Surrogate-model predictions

ML-estimated r²SCAN+rVV10 predicts that the tetragonal Zr2Ni(110)/B2 YAg(111) interface has a work of separation of 3.3 J m⁻². ML-estimated r²SCAN+rVV10 gives Pm-3m ScAl3(110) on Fd-3m ZnCr2O4(110) (remark: this method failed a lab check: work of separation) a work of separation of 2.8 J m⁻². ML-estimated r²SCAN+rVV10 predicts that the monoclinic Nb2O5(100)/tetragonal Ca3BN3(110) interface has a work of separation of 1.6 J m⁻². ML-estimated r²SCAN+rVV10 predicts that Fm-3m Yb(100) on P63/mmc Dy(0001) has a work of separation of 1.7 J m⁻². ML-estimated r²SCAN+rVV10 predicts that Pm-3n Mo3Ge(110) on F-43m HoAuSn(110) (remark: this method failed a lab check: work of separation) has a work of separation of 3.4 J m⁻². ML-estimated r²SCAN+rVV10 gives Fm-3m Co(100) on I4/mcm Mo5Si3(110) a work of separation of 4.7 J m⁻². ML-estimated r²SCAN+rVV10 gives the hexagonal ScTe(10-10)/monoclinic Ni3Sn4(20-1) interface a work of separation of 1.2 J m⁻². ML-estimated r²SCAN+rVV10 predicts that the ε-ZnO2H2(101)/monoclinic ScTaO4(010) interface has a work of separation of 1 J m⁻². ML-estimated r²SCAN+rVV10 predicts that the bcc Li(111)/rhombohedral CaCN2(11-20) interface (remark: this method failed a lab check: work of separation) has a work of separation of 0.9 J m⁻². ML-estimated r²SCAN+rVV10 gives the hexagonal Sc5Ge3(10-10)/rhombohedral RbLuSe2(10-14) interface (remark: this method failed a lab check: work of separation) a work of separation of 1 J m⁻². ML-estimated r²SCAN+rVV10 gives the orthorhombic Mo2C(101)/orthorhombic Sr2PdO3(001) interface (remark: this method failed a lab check: work of separation) a work of separation of 1.9 J m⁻². ML-estimated r²SCAN+rVV10 gives the rock-salt ThSe(100)/cubic AcH2(111) interface a work of separation of 1 J m⁻². ML-estimated r²SCAN+rVV10 predicts that the tetragonal TiAl(110)/cubic CoSi(100) interface has a work of separation of 3.4 J m⁻². ML-estimated r²SCAN+rVV10 predicts that the hexagonal NiAs(10-10)/monoclinic TaSb2(001) interface has a work of separation of 2.5 J m⁻². ML-estimated r²SCAN+rVV10 predicts that the bcc V(111)/fcc Au(110) interface has a work of separation of 4 J m⁻². ML-estimated r²SCAN+rVV10 gives a Pd(111) coating on V-terminated VB2(0001) (remark: this method has passed no lab check, and failed one on pairs that react) a work of separation of 5.3 J m⁻². ML-estimated r²SCAN+rVV10 gives Cmce BaB2Se6(001) on I-42d MgGeP2(110) a work of separation of 0.3 J m⁻². ML-estimated r²SCAN+rVV10 gives F-43m InP(111)B on F-43m ZnTe(111)B a work of separation of 0.7 J m⁻². ML-estimated r²SCAN+rVV10 predicts that the anti-Ruddlesden-Popper Ca4P2O(001)/half-Heusler ZrCoBi(100) interface has a work of separation of 1.7 J m⁻². ML-estimated r²SCAN+rVV10 gives Pm-3n W(100) on Pna21 MgSiN2(100) (remark: this method failed a lab check: work of separation) a work of separation of 3 J m⁻². ML-estimated r²SCAN+rVV10 predicts that Cmcm BaPd(010) on Fm-3m LaMg3(111) has a work of separation of 1.1 J m⁻². ML-estimated r²SCAN+rVV10 predicts that the B2 TbMg(111)/hexagonal MoS2(0001) interface (remark: this method failed a lab check: work of separation) has a work of separation of 1.7 J m⁻². ML-estimated r²SCAN+rVV10 predicts that the antiperovskite Ti3InN(100)/hexagonal Ti2AlC(0001) interface has a work of separation of 3.6 J m⁻². ML-estimated r²SCAN+rVV10 predicts that the hexagonal PtSn(10-11)/hexagonal Ni3N(0001) interface has a work of separation of 3.2 J m⁻².